ML-HSE06+SOC predicts that the Ga<sub>0.5625</sub>In<sub>0.4375</sub>As–Hg<sub>0.125</sub>Zn<sub>0.3125</sub>Mg<sub>0.5625</sub>S<sub>0.125</sub>Se<sub>0.875</sub> heterointerface (substrate: InP(001)) (remark: this method failed a lab check) has an electron barrier from the first layer into the second of 0.5 eV.